Calculated results with some random noise added

approximate DFT-HSE06 run on β-Ga2O3, interstitial hydrogen atom adjacent to lithium incorporated on the gallium sublattice (remark: the host may rearrange around Li_Ga–H_i(+2)) finished: (+1/+2) CTL above the VBM = 0.77 eV